Surrogate-model predictions

Ruddlesden-Popper Ca3Ti2O7(100) covered by cubic MgPd(111) | ML-estimated r2SCAN+rVV10 (remark: this method failed a lab check: work of separation) | separation work 1.39 J m⁻²
tetragonal FePd(001) covered by cubic LaPb3(110) | ML-estimated r2SCAN+rVV10 | separation work 2.23 J m⁻²
P63/mmc Os(0001) on Amm2 BaTiO3(100) | ML-estimated r2SCAN+rVV10 (remark: this method failed a lab check: work of separation) | separation work 2.18 J m⁻²
P21/m MoTe2(001) on F-43m CuBr(110) | ML-estimated r2SCAN+rVV10 (remark: this method failed a lab check: work of separation) | separation work 0.21 J m⁻²
orthorhombic ScAlN2(010) [wurtzite (10-10)] covered by CrB-type TaB(010) | ML-estimated r2SCAN+rVV10 (remark: this method failed a lab check: work of separation) | separation work 2.88 J m⁻²
hexagonal Pd2Si(11-21) covered by D022 NbGa3(101) | ML-estimated r2SCAN+rVV10 | separation work 3.13 J m⁻²
Al-terminated 211 MAX-structured Nb2AlC(0001) covered by Sc(0001) | ML-estimated r2SCAN+rVV10 (remark: this method has passed no lab check, and failed one on pairs that react) | ideal work of separation (W_sep) 3.32 J m⁻²
orthorhombic TiGe2(010) covered by cubic Pd3Sn(111) | ML-estimated r2SCAN+rVV10 | separation work 2.74 J m⁻²
bcc Cs(100) covered by CsCl-type SmRh(110) | ML-estimated r2SCAN+rVV10 | separation work 0.68 J m⁻²
cubic SrHg(111) covered by antifluorite Ir2P(110) | ML-estimated r2SCAN+rVV10 | separation work 2.23 J m⁻²
Fd-3m Ge(100) on P63/mmc YSF(10-10) | ML-estimated r2SCAN+rVV10 | separation work 0.66 J m⁻²
antiperovskite Ti3InN(111) covered by L10 NbIr(100) | ML-estimated r2SCAN+rVV10 | separation work 5.01 J m⁻²
cubic VN(100) covered by cubic ScPd3(111) | ML-estimated r2SCAN+rVV10 | separation work 2.23 J m⁻²
β′-NbRu(110) covered by C15 YPt2(111) | ML-estimated r2SCAN+rVV10 | separation work 4.16 J m⁻²
rhombohedral Ba2NF(0001) covered by orthorhombic Ba2ZnSb2(011) | ML-estimated r2SCAN+rVV10 | separation work 0.75 J m⁻²
P21/m MoTe2(001) on Pmn21 AgCd2GaS4(100) | ML-estimated r2SCAN+rVV10 (remark: this method failed a lab check: work of separation) | separation work 0.32 J m⁻²
hexagonal Zr(0001) covered by cubic Pd3Sn(100) | ML-estimated r2SCAN+rVV10 | separation work 4.94 J m⁻²
scheelite-structured PbWO4(101) covered by In(101) | ML-estimated r2SCAN+rVV10 (remark: this method failed a lab check: a work of adhesion's change between two substrates) | ideal work of separation (W_sep) 0.45 J m⁻²
delafossite PtCoO2(01-12) covered by tetragonal Hf3Te2(001) | ML-estimated r2SCAN+rVV10 | separation work 0.65 J m⁻²
rhombohedral RbHoS2(10-11) covered by trigonal Ta2C(10-10) | ML-estimated r2SCAN+rVV10 (remark: this method failed a lab check: work of separation) | separation work 1.93 J m⁻²
P-AuBr(001) covered by cubic CoGa(110) | ML-estimated r2SCAN+rVV10 (remark: this method failed a lab check: work of separation) | separation work 0.44 J m⁻²
cubic GaAs(110) covered by cubic MgPd(111) | ML-estimated r2SCAN+rVV10 (remark: this method failed a lab check: work of separation) | separation work 1.62 J m⁻²
Pnma GdAlO3(100) on R-3m Sr3P2O8(01-12) | ML-estimated r2SCAN+rVV10 | separation work 1.85 J m⁻²
rhombohedral Al6Ge5(10-11) covered by tetragonal TaO2(100) | ML-estimated r2SCAN+rVV10 (remark: this method failed a lab check: work of separation) | separation work 1.34 J m⁻²
hexagonal KSnAs(10-10) covered by orthorhombic V3B4(001) | ML-estimated r2SCAN+rVV10 (remark: this method failed a lab check: work of separation) | separation work 2.05 J m⁻²
rock-salt LiF(100) covered by orthorhombic SrNbO3(010) | ML-estimated r2SCAN+rVV10 (remark: this method failed a lab check: work of separation) | separation work 1.35 J m⁻²
tetragonal Cu2CdSiTe4(001) covered by δ-NbN(100) | ML-estimated r2SCAN+rVV10 (remark: this method failed a lab check: work of separation) | separation work 1.01 J m⁻²
bcc Mo(110) covered by tetragonal CrO2(100) | ML-estimated r2SCAN+rVV10 | separation work 2.95 J m⁻²
P21/m V2O5(001) on Pmmm KAuO2(011) | ML-estimated r2SCAN+rVV10 | separation work 0.52 J m⁻²
tetragonal NbPd3(001) covered by monoclinic Pd7Se2(10-1) | ML-estimated r2SCAN+rVV10 | separation work 4.48 J m⁻²
CsCl-type HoHg(100) covered by fcc Ag(100) | ML-estimated r2SCAN+rVV10 | separation work 2.32 J m⁻²
I4/mmm Rb2CaH4(001) on P63/mmc BaAgP(10-10) | ML-estimated r2SCAN+rVV10 | separation work 0.66 J m⁻²